{"formula": "ThO2(110)–Rh(001) interface", "xc": "ML-r²SCAN+rVV10 with HSE06 band edges", "electron barrier [eV]": 3.3}
{"formula": "Y2SiO5(001)–NiAl(110) interface", "xc": "ML-r²SCAN+rVV10 with HSE06 band edges", "electron barrier [eV]": 3.0}
{"formula": "Al2SiO5(001)–Ni(111) interface", "xc": "ML-r²SCAN+rVV10 with HSE06 band edges", "electron barrier [eV]": 3.7}
{"formula": "In(101) on PbWO4(101) (scheelite structure)", "xc": "ML-r²SCAN+rVV10 with HSE06 band edges", "electron barrier [eV]": 1.6}
{"formula": "AgMg(110) on LaPO4(010) (monazite structure)", "xc": "ML-r²SCAN+rVV10 with HSE06 band edges", "electron barrier [eV]": 2.6}
{"formula": "corundum-structured In2O3(0001)–NiAl(110) interface", "xc": "ML-r²SCAN+rVV10 with HSE06 band edges", "electron barrier [eV]": -0.6}
{"formula": "baddeleyite-structured ZrO2(−111)–Pt3Sn(111) interface", "xc": "ML-r²SCAN+rVV10 with HSE06 band edges", "electron barrier [eV]": 2.0}
{"formula": "LiTaO3(11−20)–Al3Sc(111) interface", "xc": "ML-r²SCAN+rVV10 with HSE06 band edges", "electron barrier [eV]": 0.9}